Estimates, from a fitted model

Columns: ML-estimated lattice constant c [Å]; ML-estimated enthalpy of formation from the elements [eV/atom]; ML-estimated indentation hardness [gigapascals]
Sc2Ru5SiB2 (P4/mbm), 3.00 -0.67 12.1
Bi2PdAu (P63/mmc), 6.6 -0.24 1.57
Pt5.04Si2.546P0.134Al0.28 (No. 193), 7.2 -0.67 7.3
In1 O7 Y3 Zn1 (No. 173), 8.2 -3.1 8.7
Ca3 Cl2 In2 O5 (No. 139), 20.8 -2.6 3.34
As2 S8 Sr3 (No. 167), 12.0 -1.2 2.04
CuGaSe0.9Y0.1Te (I-42d), 13.2 -0.51 2.92
Ca2 Ga2 Ge1 H2 O8 (No. 82), 8.6 -2.3 5.5
F4 Gd1 Li1 (No. 174), 7.0 -4.0 2.73
Ni3.06In1.96Se1.18S0.72Br0.04 (No. 166), 15.0 -0.41 3.18
CaFe1.17Os0.8As2 (I4/mmm), 11.3 -0.51 4.44
Al1 Ba3 O6 Sm1 (No. 167), 13.8 -3.3 6.7
Ce1 Cu10 Pt2 (No. 139), 7.0 -0.20 4.83
SrLa4S6O (P63mc), 9.6 -2.7 3.63
PrInO (P-62m), 7.9 -2.2 3.76
Hg0.949Ba1.2Sr0.8CuO4.02 (P4/mmm), 12.9 -1.9 3.98
Gd1 S4 Ta1 (No. 142), 11.7 -1.6 2.83
PbFBr0.51I0.49 (P4/nmm), 8.9 -1.6 0.80
C2 Cs1 Pd1 Rb1 (No. 164), 5.5 -0.07 2.24
Lu2Ru17 (R-3m), 8.8 -0.05 5.1
Ca0.694La0.306Fe0.14As2Pd0.86 (No. 139), 10.4 -0.9 4.78
Ga3 Pd1 Tb1 (No. 107), 10.6 -0.75 4.03
KNa2Pt12B3S30 (P6/mcc), 10.0 -0.47 3.53
Pt3 Yb5 (No. 140), 7.1 -1.0 2.35